ML estimates for known or invented materials (not simulated directly).

- Rb2KBP2 (C2/c), (10-1) surface: ML-r2SCAN+rVV10 ionization potential 2.94 eV
- Cu6TaVSe8 (F-43m), v_{V} defect: ML-r2SCAN with HSE06 band edges (remark: further charges may be stable) transition level ε(+/0) measured from the VBM 0.42 eV
- Er3Cr6In3Ir7 (Pm-3): ML-r²SCAN bulk modulus 153 GPa
- Sc3IrSi3 (Pnma), Ir_Si + Si_Ir antisite pair, charge: 0: ML-r²SCAN formation energy of a close antisite pair 1.73 eV
- amorphous Zn69Si23W8 oxide: ML-r2SCAN+rVV10 (remark: a learned potential made the glass) mass per unit volume 4.95 g cm⁻³
- HfOSe (I4/mmm), O and Se on each other's sites, charge: 0: ML-r²SCAN formation energy of a close antisite pair 3.95 eV
- C7H7ClCoN2O4 (C2/c): ML-HSE ε∞ 2.88
- Fe5Ga3 (I4/mcm): ML-r²SCAN plasma energy ħω_p 4.30 eV